Machine-learning estimates for possibly hypothetical materials (not first-principles results).

Within ML-r²SCAN+U+rVV10, MnCaTl2Cl6 (space group P-3m1) is found to have a maximum spin moment within an atomic sphere of 4.46 μ_B.
Np2MnCs2S6 (space group I4/m) was studied in ML-r²SCAN+rVV10, where its maximum spin moment within an atomic sphere equals 4.16 μ_B.
V2ZrBa3O9 (space group C2) was studied in ML-r²SCAN+U, where its maximum spin moment within an atomic sphere equals 0.81 μ_B.
Within ML-r²SCAN+U, VTiLiO4 (space group P4_3) is found to have a maximum spin moment within an atomic sphere of 1.45 μ_B.
Within ML-r²SCAN, OsCo2V (space group P4/mmm) is found to have a maximum spin moment within an atomic sphere of 1.28 μ_B.
Within ML-r²SCAN+U, V2Ni2O7 (space group C2/m) is found to have a maximum spin moment within an atomic sphere of 1.71 μ_B.
Within ML-r²SCAN, HfZrCoCu (space group P4/mmm) is found to have a maximum spin moment within an atomic sphere of 1.48 μ_B.
Ir2Ga20Mn6Mg4Hf3 (space group P-3m1) was studied in ML-r²SCAN, where its maximum spin moment within an atomic sphere equals 3.20 μ_B.
Pd5CoV3S7 (space group P-6m2) was studied in ML-r²SCAN, where its maximum spin moment within an atomic sphere equals 1.43 μ_B.
FeTi2Sc (space group Cmcm) was studied in ML-r²SCAN, where its maximum spin moment within an atomic sphere equals 1.61 μ_B.
MnTiIrO6 (space group P-31c) was studied in ML-r²SCAN+U, where its maximum spin moment within an atomic sphere equals 3.49 μ_B.
Ba2Sr2MnNi3O8 (space group P2221) was studied in ML-r²SCAN+U, where its maximum spin moment within an atomic sphere equals 3.92 μ_B.
Ba2Fe2GeO7 (space group P21) was studied in ML-r²SCAN+U, where its maximum spin moment within an atomic sphere equals 3.75 μ_B.
Within ML-r²SCAN, NbCo3Pd5Rh (space group R-3m) is found to have a maximum spin moment within an atomic sphere of 2.16 μ_B.
Within ML-r²SCAN, ClRh6Cu (space group P4/mmm) is found to have a maximum spin moment within an atomic sphere of 0.46 μ_B.
Ir4Rh3Cu (space group C2/m) was studied in ML-r²SCAN, where its maximum spin moment within an atomic sphere equals 0.35 μ_B.
SnNi4Mn (space group C2/m) was studied in ML-r²SCAN, where its maximum spin moment within an atomic sphere equals 3.59 μ_B.
Within ML-r²SCAN, CrNaCs2H6 (space group P-3m1) is found to have a maximum spin moment within an atomic sphere of 2.18 μ_B.
Cu2LaGaO5 (space group P4/mmm) was studied in ML-r²SCAN, where its maximum spin moment within an atomic sphere equals 0.58 μ_B.
Within ML-r²SCAN, Rh3CoY4 (space group I4/mmm) is found to have a maximum spin moment within an atomic sphere of 1.59 μ_B.
Ni4SnBa5 (space group P4/mmm) was studied in ML-r²SCAN, where its maximum spin moment within an atomic sphere equals 0.47 μ_B.
Within ML-r²SCAN, IrCrRaO6 (space group C2) is found to have a maximum spin moment within an atomic sphere of 1.52 μ_B.
Ir2ZnTa (space group P4/mmm) was studied in ML-r²SCAN, where its maximum spin moment within an atomic sphere equals 0.35 μ_B.
Within ML-r²SCAN, Cu3Cr3O8 (space group R-3m) is found to have a maximum spin moment within an atomic sphere of 2.33 μ_B.
Within ML-r²SCAN, CoSc3O7 (space group P2_1/m) is found to have a maximum spin moment within an atomic sphere of 1.39 μ_B.
GeV3S6 (space group P6_3/mcm) was studied in ML-r²SCAN, where its maximum spin moment within an atomic sphere equals 0.88 μ_B.
GaMnRh2 (space group P4/mmm) was studied in ML-r²SCAN, where its maximum spin moment within an atomic sphere equals 3.96 μ_B.
CeVO3 (space group Imma) was studied in ML-r²SCAN+U, where its maximum spin moment within an atomic sphere equals 1.52 μ_B.
Ca2Cr3Cl2F6 (space group P21/c) was studied in ML-r²SCAN+U, where its maximum spin moment within an atomic sphere equals 3.28 μ_B.
RbBaCeTe3 (space group Cmcm) was studied in ML-r²SCAN+rVV10, where its maximum spin moment within an atomic sphere equals 1.08 μ_B.
CrMn2MgC (space group P4/mmm) was studied in ML-r²SCAN, where its maximum spin moment within an atomic sphere equals 2.97 μ_B.
Within ML-r²SCAN+U, FeNaF4 (space group Pbcm) is found to have a maximum spin moment within an atomic sphere of 4.05 μ_B.